| Compound | Space group | System | Method | Ionisation energy [eV] |
|---|---|---|---|---|
| Sr2V2O7 (strontium vanadium oxide) | C2/m | (010) facet, from the bulk band edges | ML-r2SCAN meta-GGA | 5.42 |
| ZnPtO3 | R-3 | (0001) surface, from the bulk band edges | ML-HSE06 hybrid DFT | 7.13 |